(02-21)-oriented InPSSi surface [R3m] by ML-r2SCAN+rVV10 => E<sub>vac</sub> − E<sub>VBM</sub> 5.4 eV
non-crystalline GeO<sub>1.357</sub>N<sub>0.429</sub> by ML-r2SCAN+rVV10 (remark: a learned potential made the glass) => E-modulus 69 GPa